1. Ta₂Se/molybdenum disulfide monolayer contact: ML-r2SCAN+rVV10 with HSE06 band edges (remark: this method failed a lab check) electron barrier 0.15 eV
2. ZnGe₂Te₂ (P-3m1, no. 164): ML-r2SCAN+rVV10 bulk modulus 39.9 GPa
3. RaCa₃Ti₄O₁₂ (P4/mmm, no. 123): ML-HSE06 estimated band gap 3.38 eV
4. amorphous Ge62Fe38 oxide: ML-r²SCAN (remark: a learned potential made the glass) static dielectric constant 8.2
5. SrHfO3/BaZr0.25Ti0.75O3 on PbHf0.75Ti0.25O3(001): an ML model of a dielectric-dependent hybrid + SOC (remark: this method failed a lab check) electron barrier from the first layer into the second -2.48 eV
6. Mg2Pd4FeZn (Immm): ML-r²SCAN bulk modulus 130 GPa
7. Ni₃TeO₆ (R3, no. 146): ML-HSE06 electronic permittivity 4.30
8. Hf₂MnB₂ (Immm, no. 71): ML-r²SCAN shear modulus 146 GPa
9. (10-1)-oriented Ac₂Si₂Se₇ surface (P2₁/c, no. 14): ML-r²SCAN surface energy 0.32 J/m2
10. Pb3Rh on amorphous Al2O3: ML-r²SCAN (remark: a learned potential made the glass; this method failed a lab check) effective work function 4.08 eV
11. (01-12)-oriented Au₈Al surface (R-3, no. 148): ML-r²SCAN surface energy 0.93 J/m2
12. KCu₂Ni₂S₃ (P4mm, no. 99): ML-r2SCAN+rVV10 formation energy -0.51 eV/atom
13. Ag6Zn3Al (P21/m): ML-r²SCAN plasma frequency 7.14 eV
14. CaY₃Ga₉CuNi₄ (Pmmm, no. 47), neutral Y-site vacancy (VY), Y-rich: ML-r²SCAN formation energy 3.50 eV
15. (211)-oriented CaSe surface (Fm-3m, no. 225), from the bulk band edges: ML-HSE06 ionization potential 5.20 eV
16. BaSrAsI (R-3m), (01-18) surface: ML-r2SCAN+rVV10 ionization potential 3.70 eV
17. Au(001) on Nb2O5(100) (B-type pentoxide structure): ML-r2SCAN+rVV10 (remark: this method failed a lab check) work of separation 0.65 J/m²
18. trigonal SrMg₂As₂(10-11)/cubic Mg₃NF₃(100) stack: ML-r2SCAN+rVV10 (remark: this method failed a lab check) work of separation 0.92 J/m²
19. In₀.₅Ga₀.₅As₀.₉₃₇₅Sb₀.₀₆₂₅/Cd₀.₃₇₅Mg₀.₆₂₅S₀.₁₈₇₅Se₀.₈₁₂₅ heterostructure on GaAs₀.₁₈₇₅Sb₀.₈₁₂₅(001): ML-HSE06 + SOC (remark: this method failed a lab check) hole barrier from the first layer into the second 1.52 eV
20. cubic ScPt₃(110)/rhombohedral strontium nitride bromide (10-14) stack: ML-r2SCAN+rVV10 (remark: this method failed a lab check) work of separation 1.86 J/m²
21. LiAlSi (F-43m, no. 216): ML-r²SCAN (remark: without LO-TO splitting) highest zone-center phonon 386 cm-1
22. ZrAlZn4 (R3m), (10-11) surface: ML-RPBE adsorption energy of O by RPBE -1.07 eV
23. Sr₃Mg₃As₄ (P2, no. 3), B atom occupying a Mg lattice site (BMg): ML-HSE06 (remark: further charges may be stable) transition level above valence band (+1/0) 1.33 eV
24. Zn₁₃Te₇S₆ (R-3, no. 148): ML-GGA-PBEsol shear modulus 24.9 GPa